Machine-learning estimates, not calculations

Within estimated r2SCAN+rVV10, trigonal Sc2C(01-11) on Mn5Si3-type Y5Si3(10-10) is found to have a work of separation of 2.11 J/m².
P4/nmm ZrSiSe(001) on Fm-3m YSe(100) was studied in estimated r2SCAN+rVV10, where its work of separation equals 0.96 J/m².
Within estimated r2SCAN+rVV10, C2/m Sr2Ru3O10(10-1) on Ibam SiS2(110) (remark: this method failed a lab check: work of separation) is found to have a work of separation of 0.27 J/m².
Within estimated r2SCAN+rVV10, tetragonal Ti3Ge(110) on antiperovskite Sr3BiN(110) (remark: this method failed a lab check: work of separation) is found to have a work of separation of 1.5 J/m².